Surrogate-model predictions

β-Si3N4, La on Si's site next to P on Si's site by estimated HSE06 -> neutral binding energy 4.6 eV